Predictions of a model fitted to DFT for possibly hypothetical materials.

F18Ge2SnTi3 [P-1] by ML-HSE06 hybrid DFT → electronic permittivity 2.60
HgZn3S4 [P-43m] by ML-r2SCAN meta-GGA → electronic permittivity by r2SCAN 6.12
CaF10Fe2 [Pc] by ML-r²SCAN+U and HSE06 → electronic permittivity 2.43
Au3Ir2P3Sr6Te6 [R3m] by ML-r2SCAN meta-GGA → electronic permittivity by r2SCAN 11.6
CaO3Si [C2/m] by ML-r2SCAN meta-GGA → electronic permittivity 2.82
F6Li3Tl [R3] by ML-r2SCAN meta-GGA → electronic permittivity by r2SCAN 2.43
Li3Se4Ta [I-42m] by ML-r2SCAN meta-GGA → electronic permittivity by r2SCAN 4.29
FeHf7O32Zr8 [I-42m] by ML-HSE06 hybrid DFT → electronic permittivity 4.88
Ba2AuScO6 [Fm-3m] by ML-HSE06 hybrid DFT → electronic permittivity 5.33
Zr2SiO6 [C2/c] by ML-r2SCAN meta-GGA → electronic permittivity by r2SCAN 4.07
CoNaO4Ta [Pc] by ML-HSE06 hybrid DFT → electronic permittivity 4.11
InP2 [P4_12_12] by ML-HSE06 hybrid DFT → electronic permittivity 9.5